## a-NiB9 (1.823 g/cc)
ML-r²SCAN+rVV10 results
remark: a learned potential made the glass
elastic modulus (E): 178 GPa

## a-Nb21.7Si9La5.4O30.6N33.2
ML-r²SCAN+rVV10 results
remark: a learned potential made the glass
elastic modulus (E): 121 GPa

## amorphous Fe54B17Zr23Nb6
ML-r²SCAN results
remark: a learned potential made the glass; the modulus is about 15% above a fully relaxed glass's
elastic modulus (E): 127 GPa

## a-(Ge0.63Zr0.24Hf0.13)O2
ML-r²SCAN+rVV10 results
remark: a learned potential made the glass
elastic modulus (E): 80 GPa